Approximate values: calculated results with some random noise added.

Note on N in Ag at 400 K: grain boundary segregation free energy with approximate r²SCAN is -0.4 eV.
The metastable (+1/0) defect level below the bottom of the conduction band for the S_As–S_As pair in GaAs (remark: the host may rearrange around S_As–S_As(0)), according to approximate HSE06, is 0.63 eV.
Q: What is the approximate HSE06 (+1/0) defect level below the bottom of the conduction band for the S_O–Cu_Zn pair in ZnO (remark: Cu_Zn–S_O can rearrange into a lower defect)? A: about 1.27 eV.
Applied to sample 14 of the contact of amorphous Ti0.50Si0.50 on silicon with Si replaced by P at plane 3, site 4 (4 Si neighbours), approximate r2SCAN (Ansatz, unrelaxed) gives the E_seg (bulk → site) as about -0.65 eV.
